Compound  Symmetry  Theory  E_f [eV atom⁻¹]
RbNb2N3  R-3m  ML-r2SCAN  -0.94
Lu2AuPd  Fm-3m  ML-r2SCAN  -0.93
C12H8CuN4O2  P-1  ML-r2SCAN+rVV10  -0.04
Al8In10NiPd3  C2/m  ML-r2SCAN  -0.23
Ti5MoC6  P63/mmc  ML-PBEsol  -0.81
V4TeSe4S3  R3m  ML-r2SCAN+D4  -0.86
VIO6  R-3  ML-HSE06  -0.93
Zr12InGa3  P4/mmm  ML-r2SCAN  -0.33
Y15Zr3Zn22Pd36  P4/mmm  ML-r2SCAN  -0.77
HfTiMnO5  Cmmm  ML-r2SCAN+rVV10  -3.13
Na2SrSnSe4  R3c  ML-r2SCAN  -1.29
Ti4Pt3Cu4  Immm  ML-r2SCAN  -0.55
ZrNi2As2Pd10  I4/m  ML-r2SCAN  -0.36
Al2VPo4  Immm  ML-r2SCAN+rVV10  -0.25
Fe4RhAl  P4/nmm  ML-r2SCAN  -0.26
Sr2Ca10Ti9Al3Re6  P4/mmm  ML-r2SCAN  -0.14
Ti2ReO6  Pbam  ML-r2SCAN  -2.72
TiTaSbO6  I41md  ML-r2SCAN+U  -2.69
TlBa6Y2Ta3O18  I4/m  ML-HSEsol  -3.11
Mg6TaHf5N12  P2/m  ML-r2SCAN  -1.59
TlCo6S3I7  Cmcm  ML-r2SCAN+rVV10  -0.34
Hf2TiInC  P4/mmm  ML-r2SCAN  -0.58
TlTi3H3O4N2·H2O  Pnnm  ML-r2SCAN  -1.75
BaLa9In16Pt4Rh3  R-3m  ML-r2SCAN  -0.79
CsRbK2I4  P2/m  ML-r2SCAN+rVV10  -1.70
Y11Ga3Pt14Au7  C2/m  ML-r2SCAN  -1.10
B4H9ClN2  C2/c  ML-r2SCAN+rVV10  -0.37
Pt2Cu9Au  P4/mmm  ML-r2SCAN  -0.11
Cu2SnSe2Te  Cmc21  ML-r2SCAN+rVV10  -0.24
FrSr9TlCo3As10  P21/m  ML-r2SCAN+rVV10  -0.98
LiMg8Ga6Au  P-3m1  ML-r2SCAN  -0.20
CsCu2Au3  P6/mmm  ML-r2SCAN  -0.07